{"formula": "SrSn4Se6", "sg": "P1", "xc": "ML-HSE06", "predicted energy gap [eV]": 1.1}